| compound | symmetry | theory | volume-normalized absorption cross section of a small nanosphere in water (700–1350 nm) [μm²/μm³] |
|---|---|---|---|
| tetragonal Pr1 Si2 Zn2 | I4/mmm, no. 139 | ML-r2SCAN | 4.55 |
| orthorhombic Be4 Co1 Cu1 In2 | Amm2, no. 38 | ML-r2SCAN | 4.35 |
| ZnCu2Ge3As5 | P63/mmc | ML-r2SCAN | 4.61 |
| tetragonal Co2 Mo1 Nb2 | P4/mbm, no. 127 | ML-r2SCAN | 3.31 |
| tetragonal Ag25 Ga5 Mg12 Pd8 | I-4m2, no. 119 | ML-r2SCAN | 1.91 |
| rhombohedral Ag2 Ca1 Mg1 | R-3m, no. 166 | ML-r2SCAN | 2.87 |
| Hf3BSe2 | Immm | ML-r2SCAN | 8.6 |
| rhombohedral Ge4 Mn1 Rh2 | R-3m, no. 166 | ML-r2SCAN | 5.14 |
| hexagonal La1 Pt4 Zn2 Zr1 | P-6m2, no. 187 | ML-r2SCAN | 5.62 |
| La4Al3Ir3F | P42/mnm | ML-r2SCAN | 5.72 |
| tetragonal ordered Zr0.125Ti0.875NiAs2 | P4/nmm, no. 129 | ML-r2SCAN | 4.43 |
| ScAl6Au6 | Immm | ML-r2SCAN | 4.12 |
| orthorhombic Al3 Cu4 Te2 | Cmce, no. 64 | ML-r2SCAN | 4.55 |
| orthorhombic Al2 Au3 | Pnma, no. 62 | ML-r2SCAN | 3.20 |
| Ta7TiNi6Rh6 | I4mm | ML-r2SCAN | 4.30 |
| La3Mg3Zn2Al | P-62m | ML-r2SCAN | 4.14 |
| tetragonal Au2 B1 Hf1 Ru1 | P4/mmm, no. 123 | ML-r2SCAN | 5.15 |
| tetragonal B2 Ba1 Rh5 Y2 | P4/mbm, no. 127 | ML-r2SCAN | 6.23 |
| tetragonal Al2 Ni9 Ta1 | P4/mmm, no. 123 | ML-r2SCAN | 2.48 |
| Cu2Sn3Rh | P-4m2 | ML-r2SCAN | 3.76 |
| monoclinic Bi3 Ni4 O12 Sr1 | C2/m, no. 12 | ML-r2SCAN | 5.91 |
| tetragonal Al2 Cu2 Pd1 Rh1 Ti2 | P-4m2, no. 115 | ML-r2SCAN | 4.56 |
| tetragonal Au1 Ba2 Sr5 | I4mm, no. 107 | ML-r2SCAN+rVV10 | 8.04 |
| tetragonal Mg2 Ni2 Sn1 | P4/mbm, no. 127 | ML-r2SCAN | 4.38 |
| La6Sc2Te3AsS4 | R-3m | ML-r2SCAN+rVV10 | 17.1 |
| tetragonal Co2 Pd2 Si1 Te2 | I4_1/amd, no. 141 | ML-r2SCAN | 5.03 |
| triclinic F2 Hf1 In3 Si2 | P-1, no. 2 | ML-r2SCAN | 4.25 |
| rhombohedral Fe8 Hf3 Ir3 Mn13 | R3m, no. 160 | ML-r2SCAN | 3.77 |
| tetragonal In2 Mg8 Pd1 | I4/mmm, no. 139 | ML-r2SCAN | 2.63 |
| NbPd4Au | C2/m | ML-r2SCAN | 3.56 |
| Ca3Sn6PtB2 | R-3m | ML-r2SCAN | 4.79 |
| orthorhombic Al2 Au10 La1 | Fmmm, no. 69 | ML-r2SCAN | 3.27 |